Estimates for ideal, clean interfaces

[ML-r2SCAN+rVV10] I4/mcm Ta2B(101) on P63/mmc Ti2InN(10-10): work of separation = 2.56 J m-2
[ML-r2SCAN+rVV10] Pnma PtSi(100) on P4/mmm BaNb4O6(001): work of separation = 1.72 J m-2
[ML-r2SCAN+rVV10] Pnma SrNbO3(100) on Fm-3m Co2MnGa(110): work of separation = 2.77 J m-2
[ML-r2SCAN+rVV10] Zr3Ge(100)/tungsten trioxide (001) interface (remark: this method failed a lab check: work of separation): work of separation = 3.38 J m-2